Estimated by a model fitted to DFT

formula  symmetry  case  method  remark  result
rutile TiO2  P42/mnm  Ag on Ti's site next to F on O's site  ML-predicted HSE06  -  complex binding energy (energy cost of separating the pair) for (Ag(Ti)-F(O))⁰ from Ag(Ti)⁻ + F(O)⁺ 0.35 eV
monoclinic hafnium oxide  P2_1/c  Sc on the Hf site paired with B on the Hf site  estimated HSE06  -  complex binding energy (energy cost of separating the pair) for (B(Hf)-Sc(Hf))²⁻ from B(Hf)⁻ + Sc(Hf)⁻ 0.01 eV
4H-silicon carbide  P6_3mc  interstitial vanadium paired with Be on the Si site  ML-estimated HSE06  -  complex binding energy (energy cost of separating the pair) for (Be(Si)-vanadium(i))²⁺ from Be(Si)⁻ + vanadium(i)³⁺ 3.43 eV
monoclinic ZrO2  P21/c  C on Zr's site next to a vacancy of Zr  ML-HSE06  -  complex binding energy (energy cost of separating the pair) for Fermi level at the host's own trapped hole's level 0.6 eV
silicon  -  Sn at a substitutional site paired with Cl at a substitutional site  ML-predicted HSE06  shallow levels aren't counted  (+/0) CTL above the VBM 0.98 eV
alpha-alumina  -  Sb on the Al site paired with Ga on the Al site  ML-estimated HSE06  -  complex binding energy (energy cost of separating the pair) for (Ga(Al)-Sb(Al))⁰ from Ga(Al)⁰ + Sb(Al)⁰ 0.11 eV
monoclinic IGZO  P2/m  interstitial H paired with Ba on the In site, ordered alloy phase  ML-HSE06  shallow levels aren't counted  (2+/+) CTL above the VBM 0.16 eV
monoclinic HZO  Pc  Cu on the Zr site paired with Cu on the Zr site, ordered alloy phase  surrogate HSE06  -  complex binding energy (energy cost of separating the pair) for (Cu(Zr)-Cu(Zr))⁶⁻ from Cu(Zr)³⁻ + Cu(Zr)³⁻ -0.81 eV
α-quartz germanium dioxide  -  Br interstitial migration, +3 charge state  surrogate r2SCAN  -  migration barrier 1.2 eV
β-silicon nitride  -  Sn on the Si site paired with C on the N site  estimated HSE06  -  complex binding energy (energy cost of separating the pair) for (C(N)-Sn(Si))³⁻ from C(N)⁻ + Sn(Si)²⁻ -1.09 eV
aluminum nitride  -  Si on the N site paired with Ga on the Al site  estimated HSE06  shallow levels aren't counted  (2+/+) CTL below the CBM 4.37 eV
wurtzite beryllium oxide  -  migration of the P(O)–V(O) pair, +3 charge state  ML-estimated r2SCAN  -  migration barrier 2.66 eV
alpha-quartz silica  -  Si vacancy paired with Ca on the Si site  ML-estimated HSE06  -  complex binding energy (energy cost of separating the pair) for (Ca(Si)-V(Si))⁶⁻ from Ca(Si)²⁻ + V(Si)⁴⁻ -2.29 eV